Na₂Cu₂B₁₂O₂₁ (C2/c, No. 15) by ML-r2SCAN → effective hole mass 22.2 m_0
NaCuZrS₃ (Pnma, No. 62), sulfur antisite on the sodium site by ML-r²SCAN+rVV10 with HSE06 band edges (remark: further charges may be stable) → (0/1-) defect level above the top of the valence band 0.44 eV
Cs₂CaCe₂Te₆ (C2/m, No. 12) by ML-r²SCAN+rVV10 → predicted bandgap 0.84 eV
Y2Pt2In (P4/mbm) by ML-r2SCAN → predicted bandgap 0.00 eV